Estimated by a model fitted to DFT

crystal  functional  remark  work of separation per unit area [J/m2]
film of Gd3BiO3(100) on SrSnO3(010)  ML-estimated r2SCAN+rVV10  -  2.05
film of NiAl(111) on hexagonal MoTe2(0001)  ML-estimated r2SCAN+rVV10  this method failed a lab check: work of separation  1.08
film of Tc(0001) on K2SiF6(111)  ML-estimated r2SCAN+rVV10  this method failed a lab check: work of separation  0.41
film of Fe(100) on ZnSe2(100)  ML-estimated r2SCAN+rVV10  this method failed a lab check: work of separation  2.34
film of Ca3BiN(110) on Li2CN2(101)  ML-estimated r2SCAN+rVV10  -  0.45
film of SrZnO2(001) on CeO2(111)  ML-estimated r2SCAN+rVV10  -  1.65
film of SrIn2P2(0001) on BaGeO3(001)  ML-estimated r2SCAN+rVV10  -  0.59
film of Cu(111) on cubic GaN(110)  ML-estimated r2SCAN+rVV10  this method failed a lab check: work of separation  1.93
film of PrBr3(10-11) on LaOCl(001)  ML-estimated r2SCAN+rVV10  -  0.35
R-3c LaCuO3(11-20) on Ibam Ti6Ge5(010)  ML-estimated r2SCAN+rVV10  -  5.06
film of LaS(100) on Tm(10-10)  ML-estimated r2SCAN+rVV10  -  1.4
Cmcm Nb2B3(010) on F-43m CdTe(110)  ML-estimated r2SCAN+rVV10  this method failed a lab check: work of separation  1.92
film of NiSi2(111) on BAs(111)B  ML-estimated r2SCAN+rVV10  this method failed a lab check: work of separation  1.84
I-42m V3S(101) on P4/mmm FePt(001)  ML-estimated r2SCAN+rVV10  -  4.67
film of RuB2(001) on BaMoO4(101)  ML-estimated r2SCAN+rVV10  this method failed a lab check: work of separation  1.25
film of ZrGe2(010) on Y4C5(100)  ML-estimated r2SCAN+rVV10  -  2.03